# Estimates from a network trained on simulations for materials that may not exist (not simulated directly)

When 2L-MgBr2 is calculated with ML-r2SCAN+rVV10 (remark: this method failed a lab check), the work of separation is 0.175 J/m². When 2L-Mn3Se4 is calculated with ML-r2SCAN+rVV10 (remark: this method failed a lab check), the work of separation is 0.458 J/m². We ran ML-r2SCAN+rVV10 on 2L-Be(OH)2 (remark: this method failed a lab check) and found that its work of separation is 0.623 J/m². When 2L-AcTe2Se is calculated with ML-r2SCAN+rVV10 (remark: this method failed a lab check), the work of separation is 0.361 J/m². We ran ML-r2SCAN+rVV10 on 2L-Sb2Cl5 (remark: this method failed a lab check) and found that its work of separation is 0.228 J/m². When 2L-ZrNI is calculated with ML-r2SCAN+rVV10 (remark: this method failed a lab check), the work of separation is 0.261 J/m². When bilayer MoRb2Cl6 is calculated with ML-r2SCAN+rVV10 (remark: this method failed a lab check), the work of separation is 0.225 J/m². When 2L-As2SO6 is calculated with ML-r2SCAN+rVV10 (remark: this method failed a lab check), the work of separation is 0.315 J/m².